Predictions of a model fitted to DFT for possibly hypothetical materials (not calculations)

formula  functional  remark  electron barrier [eV]
a-Ti₀.₆Er₀.₄O₁.₁N₀.₄₇/GaN interface  ML-r2SCAN with hybrid band edges  a learned potential made the glass; this method failed a lab check; 4f levels left out  0.42
a-Hf₀.₇Ge₀.₃O₂/4H-SiC interface  ML-r2SCAN with hybrid band edges  a learned potential made the glass; this method failed a lab check  0.83